Estimated by a model fitted to DFT

Q: What does estimated r2SCAN+rVV10 give for the Co2Al9 (011)/NiS (11-20) interface?
A: The work of separation (WoS) is 2.02 J m⁻².